Estimated by a model fitted to DFT

1. indium gallium zinc oxide (P2/m), vacancy–La defect pair (V_Zn–La_In), ordered alloy structure: estimated HSE06 binding energy (positive if they attract) (La_In(0) + v_Zn(-2) → La_In–v_Zn(-2)) 0.22 eV
2. wurtzite aluminium nitride, Fe–As defect pair (Fe_Al–As_N): estimated HSE06 (remark: shallow levels aren't counted) transition level above valence band (0/-1) 3.42 eV
3. monoclinic HfO2 (P21/c), W on Hf's site next to interstitial Be: ML-HSE06 binding energy (positive if they attract) (between neutral defects) 0.47 eV
4. B4 zinc monoxide, S–Re defect pair (S_O–Re_Zn): ML-estimated HSE06 binding energy (positive if they attract) (Re_Zn(+2) + S_O(0) → Re_Zn–S_O(+2)) 0.01 eV
5. GeO2 (P3121), Br migration by the interstitial mechanism, α-quartz, charge +3: surrogate HSE06 migration barrier 1.21 eV
6. cubic indium monophosphide (F-43m), Sb–As defect pair (Sb_In–As_In): estimated HSE06 binding energy (positive if they attract) (between neutral defects) 0.3 eV
7. rutile titanium(IV) oxide, Mn–Cl defect pair (Mn_i–Cl_O): ML-predicted HSE06 binding energy (positive if they attract) (between neutral defects) -0.01 eV
8. cubic scandium sesquioxide (Ia-3), Fe–As defect pair (Fe_Sc–As_O): surrogate HSE06 binding energy (positive if they attract) (As_O(+1) + Fe_Sc(0) → As_O–Fe_Sc(+1)) 1.49 eV